{"formula": "Ca4InGaH8", "sg": "P21", "xc": "ML-r2SCAN shifted to the HSE06 gap", "theoretical maximum power conversion efficiency of a 0.5 μm thick solar cell from direct absorption [%]": 15}